Machine-learning estimates, not calculations

| compound | space group | case | theory | remark | result |
|---|---|---|---|---|---|
| 4H-SiC | - | nearest-neighbor pair of a V_Si vacancy and P at a Si site | estimated HSE06 | shallow levels aren't counted | +1/0 ionization level above the VBM 0.66 eV |
| rock-salt MgO | - | In on Mg's site next to interstitial Ni | ML-estimated HSE06 | shallow levels aren't counted | E(0/-1) − E_VBM 6.32 eV |
| In0.5Ga0.5As, with In and Ga in alternate (001) planes (the real alloy is mostly random) | - | 1NN complex of the O-on-As substitution with the Sn-on-Ga substitution | ML-predicted HSE06 | shallow levels aren't counted | energy of the +2/+1 transition above the valence band top 0.24 eV |
| α-quartz SiO2 | - | substitutional C on the Si sublattice next to Ca replacing a Si atom | surrogate HSE06 | shallow levels aren't counted | E(+1/0) − E_VBM 1.32 eV |
| monoclinic ZrO2 | - | Cu interstitial and Si at a site normally held by Zr on neighbouring sites | ML-estimated HSE06 | shallow levels aren't counted | +3/+2 thermodynamic level (from VBM) 0.53 eV |
| HfO2 | Pca21 | Na_i defect adjacent to the Al-on-Hf substitution | surrogate HSE06 | shallow levels aren't counted | transition level above valence band (-1/-2) 5.95 eV |
| InGaZnO4 | P2/m | Ba replacing a Zn atom next to Mn replacing a Ga atom, an ordered alloy | ML-predicted HSE06 | shallow levels aren't counted | transition level above valence band (+1/0) 1.23 eV |
| c-BN | - | nearest-neighbor pair of Y at a B site and As replacing a B atom | estimated HSE06 | shallow levels aren't counted | thermodynamic charge transition level (0/-2) from the valence band 5.46 eV |
| alpha-quartz GeO2 | P3121 | C_O-Cu_Ge pair | ML-estimated HSE06 | shallow levels aren't counted | transition level above valence band (-2/-3) 5.34 eV |
| α-Al2O3 | R-3c | complex of the C_Al substitutional defect and substitutional Li on the Al site at nearest-neighbour separation | ML-predicted HSE06 | shallow levels aren't counted | transition level above valence band (0/-1) 1.48 eV |
| diamond cubic Si | - | complex of N occupying one Si site and Fe at an interstitial site at nearest-neighbour separation | ML-predicted HSE06 | shallow levels aren't counted | 0/-1 charge-state transition energy above the VBM 1.1 eV |